Machine-learning estimates, not calculations

With ML-r2SCAN+rVV10, we obtain for Ag$_{2}$BaSnS$_{4}$ (001) with a hafnium nitride (100) overlayer (remark: this method failed a lab check: work of separation) a work of separation of 1.59 J m⁻².

Calculations on Gd$_{3}$NbO$_{7}$ (010) with a potassium bromide (100) overlayer with ML-r2SCAN+rVV10 yield a work of separation of 0.52 J m⁻².

Calculations on hexagonal zinc sulfide (10$\bar{1}$0) with a titanium aluminide (001) overlayer with ML-r2SCAN+rVV10 (remark: this method failed a lab check: work of separation) yield a work of separation of 2.8 J m⁻².

With ML-r2SCAN+rVV10, we obtain for YPt$_{2}$ (110) with a CaAg (010) overlayer a work of separation of 2.3 J m⁻².

Calculations on aluminum (110) with a ScRh$_{3}$ (100) overlayer with ML-r2SCAN+rVV10 yield a work of separation of 5.44 J m⁻².

With ML-r2SCAN+rVV10, we obtain for Pm-3m Ti3InN(100) on R-3m NaInSe2(01-12) (remark: this method failed a lab check: work of separation) a work of separation of 2.18 J m⁻².

With ML-r2SCAN+rVV10, we obtain for samarium (0001) with a tantalum diboride (10$\bar{1}$2) overlayer a work of separation of 3.44 J m⁻².

Calculations on iron (110) with a titanium disilicide (111) [Fddd] overlayer with ML-r2SCAN+rVV10 yield a work of separation of 3.86 J m⁻².

With ML-r2SCAN+rVV10, we obtain for P-31m Ta2N(0001) on R-3m Sr3P2O8(0001) (remark: this method failed a lab check: work of separation) a work of separation of 0.89 J m⁻².

With ML-r2SCAN+rVV10, we obtain for Li$_{2}$CeN$_{2}$ (0001) with a palladium thiophosphate (0001) overlayer a work of separation of 0.37 J m⁻².

With ML-r2SCAN+rVV10, we obtain for strontium fluoride (110) with a titanium nickel tin (110) overlayer a work of separation of 0.99 J m⁻².

Calculations on magnesium stannide (111) with a RbHoSe$_{2}$ (11$\bar{2}$0) overlayer with ML-r2SCAN+rVV10 yield a work of separation of 0.78 J m⁻².

With ML-r2SCAN+rVV10, we obtain for Cu$_{2}$CdGeTe$_{4}$ (001) with a copper gallium oxide (01$\bar{1}$2) overlayer a work of separation of 0.66 J m⁻².

With ML-r2SCAN+rVV10, we obtain for osmium (0001) with a ruthenium (10$\bar{1}$1) overlayer a work of separation of 6.33 J m⁻².

Calculations on P63mc ZnS(10-10) [4H polytype] on Pmn21 Cu2HgSiS4(010) with ML-r2SCAN+rVV10 yield a work of separation of 0.56 J m⁻².

Calculations on nickel (110) with a ruthenium dioxide (110) overlayer with ML-r2SCAN+rVV10 yield a work of separation of 2.33 J m⁻².

Calculations on Im-3m W(100) on P6/mmm FeSn(0001) with ML-r2SCAN+rVV10 yield a work of separation of 4.68 J m⁻².

With ML-r2SCAN+rVV10, we obtain for Fm-3m Co2MnSi(211) on P63/mmc AuSn(0001) a work of separation of 2.69 J m⁻².

With ML-r2SCAN+rVV10, we obtain for chromium dioxide (100) with a HoTl (110) overlayer a work of separation of 3.54 J m⁻².

With ML-r2SCAN+rVV10, we obtain for R-3m RbSmO2(10-11) on I-42d AgAlSe2(110) a work of separation of 0.95 J m⁻².

With ML-r2SCAN+rVV10, we obtain for a bismuth (0001) coating on disilicon dinitride oxide (110) (remark: this method failed its lab check) a work of separation of 0.51 J m⁻².

Calculations on nickel ditelluride (0001) with a PtCoO$_{2}$ (01$\bar{1}$2) overlayer with ML-r2SCAN+rVV10 yield a work of separation of 1.05 J m⁻².

Calculations on Cr$_{5}$B$_{3}$ (001) with a trinickel silicide (100) overlayer with ML-r2SCAN+rVV10 yield a work of separation of 6.06 J m⁻².

Calculations on Co$_{2}$AlSi$_{2}$ (0001) with a cadmium (0001) overlayer with ML-r2SCAN+rVV10 yield a work of separation of 1.34 J m⁻².